Approximate values from a learned model for materials that may not exist:

Hf3TiN5 [Cmc21] was studied in ML-r2SCAN, where its elastic modulus (E) equals 367 GPa.
Within ML-r2SCAN, ZnPtTeO₆ [P312] is found to have an elastic modulus (E) of 165 GPa.
ordered La₅In₀.₅Ga₀.₅Ru₂ [I4/mcm] was studied in ML-r2SCAN, where its elastic modulus (E) equals 39.3 GPa.
Ag₅SbAsRh₅ [P4/m] was studied in ML-r2SCAN, where its elastic modulus (E) equals 117 GPa.
Within ML-r2SCAN, the lithium magnesium titanium oxide Li₂Mg₂Ti₁₂O₁₁ [Fd-3m] is found to have an elastic modulus (E) of 274 GPa.
the titanium gold silicide Ti₃Au₂Si₄ [I4/mmm] was studied in ML-r2SCAN, where its elastic modulus (E) equals 170 GPa.
intermetallic VMoNi₆ [P-6m2] was studied in ML-r2SCAN, where its elastic modulus (E) equals 268 GPa.
Within ML-r2SCAN, Ta₄CN₃ [P-3m1] is found to have an elastic modulus (E) of 504 GPa.
Rb5Be3Fe8GeS15 [P2/m] was studied in ML-r2SCAN, where its elastic modulus (E) equals 39.8 GPa.
Within ML-r2SCAN, the scandium nickel telluride Sc₄Ni₃Te [Cmmm] is found to have an elastic modulus (E) of 92 GPa.
Within ML-r2SCAN, La₇ScAl₈Zn₂Ga₁₄Ir₈ [P4/nmm] is found to have an elastic modulus (E) of 131 GPa.
LaAl₄C₃N [Cm] was studied in ML-r2SCAN, where its elastic modulus (E) equals 268 GPa.
Hf₂Ge₂PTe [P4mm] was studied in ML-r2SCAN, where its elastic modulus (E) equals 160 GPa.
the rubidium manganese oxide RbMnO₂ [Amm2] was studied in ML-r²SCAN+U, where its elastic modulus (E) equals 63 GPa.
EuVSb [I4/mmm] was studied in ML-PBEsol, where its elastic modulus (E) equals 86 GPa.
InSb₂S₄Cl [C2/m] was studied in ML-r²SCAN+rVV10, where its elastic modulus (E) equals 51 GPa.